Machine-learning estimates, not calculations

| crystal | symmetry | case | method | binding energy (positive if they attract) (between neutral defects) [eV] |
|---|---|---|---|---|
| monoclinic HfO2 | P21/c, #14 | Hf-site vacancy neighboring an As-for-O substitution | ML-estimated hybrid DFT (HSE06) | 7.01 |